formula	symmetry	system	functional	remark	transition level above valence band (+1/0) [eV]
Sn3ZrO8	Immm, No. 71	N_O center	ML-HSE06	further charges may be stable	0.50